Output of a DFT surrogate for materials that may not exist (not first-principles results):

crystal  symmetry  functional  predicted derivative of the band gap with respect to ln V [eV]
monoclinic Ca2InF7  P21/c  ML-r2SCAN+rVV10  -4.2
triclinic Sr2CoAlO5  P1  ML-r2SCAN+U  0.0
monoclinic Lu12Zr10GeSiO42  Cm  ML-DFT-r2SCAN  -0.8
monoclinic SrS2F10  C2/c  ML-r2SCAN+rVV10  0.5
tetragonal W2MoO6  P42/mnm  ML-r2SCAN+U  2.0
orthorhombic CdSnAsP  I212121  ML-r2SCAN+rVV10  -4.8
orthorhombic La3AlS6  Cmc21  ML-r2SCAN+rVV10  1.4
HfHTeCl  R3m  ML-r2SCAN+rVV10  1.0
monoclinic CsSiO(SeO3)2  P21/c  ML-r2SCAN+rVV10  0.3
NaHfF6  R-3  ML-DFT-r2SCAN  0.2
SrGa2P2  P2/m  ML-DFT-r2SCAN  0.0
tetragonal Ba4MnZr5O15  P4/m  ML-DFT-r2SCAN  4.0